Rough figures, taken from calculations and perturbed at random.

Approximate HSE06 predicts the complex binding energy (EF at the VBM, positive if bound) for Zr on Si's site next to a vacancy of O in α-quartz SiO2 (P3221) (remark: Zr_Si–v_O(+2) may not be converged) to be about 2.27 eV.
The conduction band offset of Al₀.₇₅Ga₀.₂₅As₀.₆₈₇₅P₀.₃₁₂₅ with respect to In₀.₅₆₂₅Ga₀.₄₃₇₅As₀.₁₂₅P₀.₈₇₅ obtained with approximate HSE06 + SOC for In0.5625Ga0.4375As0.125P0.875/Al0.75Ga0.25As0.6875P0.3125 on GaAs(110) is -0.01 eV.
For reference, the approximate HSE06 metastable (2-/3-) thermodynamic transition level below the conduction band edge for Al on Hf's site next to Sn on Hf's site in monoclinic HfO2 (P21/c) is 1.39 eV.
The short answer is that the approximate r2SCAN with HSE06 band edges φBn for MoRh₃/3C-SiC (100) (remark: this method failed its lab check) is about 0.9 eV.
According to approximate r2SCAN, the Eb (solute–vacancy, positive = attractive) for Zn migration by the vacancy mechanism in Pt (Fm-3m, fcc, on Pt's site, paired with a vacancy of Pt) equals 0.03 eV.
The approximate r2SCAN value of the Eb (solute–vacancy, positive = attractive) for vacancy-assisted diffusion of substitutional Ge on Mo sites in bcc Mo is about 0.4 eV.
Note that the approximate r2SCAN change in the band discontinuities ΔEv and ΔEc (Al₀.₂₅Ga₀.₇₅As minus GaAs) for iron substituted for aluminum or gallium at the interface between Al₀.₂₅Ga₀.₇₅As and the GaAs(001) substrate (incorporated dose: 1.56x10^14 at/cm2) is about 0.04 eV.
The approximate r2SCAN value of the segregation energy from bulk GaN for Te replacing N at the interface between Al₀.₂₅Ga₀.₇₅N and the GaN(0001) substrate (incorporated dose: 2.85x10^14 at/cm2) is -0.1 eV.
Note on Na_i at the Ge/Si₀.₂₅Ge₀.₇₅(001) heterointerface (incorporated dose: 1.59x10^14 at/cm2) (remark: the alloy is an ordered stand-in): dopant energy in bulk Ge relative to bulk Si₀.₂₅Ge₀.₇₅ with approximate r2SCAN is -0.07 eV.
When a vertical phosphorene/MoSeTe heterostructure of monolayers is treated with approximate r2SCAN+rVV10 with HSE06 band edges, the conduction band offset of phosphorene with respect to MoSeTe is about 0.08 eV.
Here the complex binding energy (EF at the VBM, positive if bound) for Zn on Al's site next to interstitial H in alpha-Al2O3 (R-3c) is given by approximate HSE06 as 0.1 eV.
Next is Mg_Hf–C_O in HfO₂ (Pca2₁), where approximate r2SCAN puts the E(d = 3.26 Å) − E(nearest pair) for q = -4 (lowest found) at about -0.11 eV.
According to approximate r2SCAN, the energy of segregation from the silicon interior to the interface for H in an interfacial interstitial site of the Si₀.₅Ge₀.₅/Si(110) heterostructure (incorporated dose: 1.19x10^14 at/cm2) (remark: the alloy is an ordered stand-in) equals about 0.1 eV.
Within the approximate r2SCAN approximation, the 3D migration energy Em (upper bound) for Hf migration by the vacancy mechanism in Al2O3 (R-3c, corundum, on Al's site, paired with a vacancy of Al, charge -2) takes the value 2.54 eV.
Within the approximate r2SCAN approximation, the 3D migration energy Em (upper bound) for Na hopping between interstitial positions in rutile GeO₂ (singly positive) takes the value 3.36 eV.
